Estimated by a model fitted to DFT

We ran ML-estimated HSE06 on the Sc-on-Si substitution with an extra Fe atom between lattice sites as its nearest neighbour in 4H-SiC and found that its binding energy associated with Sc_Si(-1) + Fe_i(+1) → Sc_Si–Fe_i(0) is 1 eV.
We ran estimated HSE06 on P on Hf's site next to Y on Hf's site in ferroelectric orthorhombic HfO2 and found that its reaction energy gain for P_Hf(-1) + Y_Hf(-1) → P_Hf–Y_Hf(-2) is 0.1 eV.